Output of a DFT surrogate for real and hypothetical materials (not calculations):

| Formula | Space group | System | Method | Remark | Result |
|---|---|---|---|---|---|
| Fm-3m TbN (100) on a Pnma AlBiS3 (001) substrate | - | - | ML-r²SCAN+rVV10 with HSE06 band edges | 4f levels left out | VBO (TbN relative to AlBiS3) 1.97 eV |
| a-Si29.5Al6.9O52.2N11.4 | - | - | ML-DFT-HSE06 | a learned potential made the glass | predicted bandgap with tail states 5.09 eV |
| MgBi2Ga | Fm-3m, No. 225 | - | ML-PBEsol + SOC | - | bulk resistivity at room temperature 29.0 μΩ-cm |
| AlxGa1−xAs (x = 0.125)–GaP heterointerface, strained to GaAs (110) | - | - | ML-HSE06 + SOC | this method failed a lab check | CBO (GaP relative to Al0.125Ga0.875As) 0.04 eV |
| Mo2Nb2Mg2Pt3 | Cmmm, No. 65 | neutral Mg vacancy (VMg), Mg-rich growth conditions | ML-DFT-r2SCAN | - | defect formation enthalpy ΔH_f 2.35 eV |
| AgMn2InSe4 | I-4 | - | ML-DFT-HSE06 | - | ε_inf 6.12 |
| SrSc2O4 | Fd-3m, No. 227 | - | ML-DFT-r2SCAN | - | static dielectric constant κ 17.2 |
| Al0.375Ga0.625As0.6875P0.3125–InxAl1−xP (x = 0.5625) heterointerface, strained to GaAs (110) | - | - | ML-HSE06 + SOC | this method failed a lab check | CBO (In0.5625Al0.4375P relative to Al0.375Ga0.625As0.6875P0.3125) -0.19 eV |
| HfAl2Si10 | Immm | - | ML-DFT-r2SCAN | - | predicted E_gap 0.00 eV |
| Nd2Ni2In | Cmmm, No. 65 | - | ML-DFT-r2SCAN | - | bare plasma frequency ω_pl 4.08 eV |
| Hf6Ti3In4Si2 | R-3 | - | ML-DFT-r2SCAN | - | bulk resistivity at room temperature 110 μΩ-cm |
| Ti4NbWRe2Cd2 | P4mm | - | ML-r²SCAN+rVV10 | - | formation energy -0.21 eV per atom |
| Y5ZrCr2MoC9 | Pmm2, No. 25 | - | ML-DFT-r2SCAN | - | modulus of elasticity in shear 99 GPa |
| ZrS2 monolayer in contact with Mo (110) | - | - | ML-r²SCAN+rVV10 | - | unrelaxed work of adhesion 2.50 J m-2 |
| Zr/AlGaN2 (0001) contact | - | - | ML-DFT-r2SCAN | - | specific interfacial energy -2.94 J m-2 |
| Zr6Si3Ge2Sb3 | P1, No. 1 | neutral Si vacancy (VSi), Si-rich growth conditions | ML-DFT-r2SCAN | - | defect formation enthalpy ΔH_f 1.87 eV |